Q: What is the ML-estimated band gap of PdPbSe3 (space group C2/m)?
A: 0.79 eV.